| Crystal | Theory | Remark | Work of separation [J/m²] |
|---|---|---|---|
| Au(111)–Mo2B(101) interface | ML-r²SCAN+rVV10 | this method failed a lab check | 3.3 |
| RuAl(110)–LiNbO3(11−20) interface | ML-r²SCAN+rVV10 | this method failed a lab check | 1.5 |
| Al(001)–YF3(010) interface | ML-r²SCAN+rVV10 | this method failed a lab check | 0.2 |
| CuPd(110) on MgB2(10−11) (aluminium diboride structure) | ML-r²SCAN+rVV10 | this method failed a lab check | 3.3 |
| TiN(001)–Ta3N5(110) interface | ML-r²SCAN+rVV10 | this method failed a lab check | 1.4 |
| CuPd(110)–Sn-terminated SrSnO3(010) interface | ML-r²SCAN+rVV10 | this method failed a lab check | 1.7 |
| Au(001)–La2O3(0001) interface | ML-r²SCAN+rVV10 | this method failed a lab check | 0.8 |
| Ti(0001)–Ta2C(01−11) interface | ML-r²SCAN+rVV10 | this method failed a lab check | 4.6 |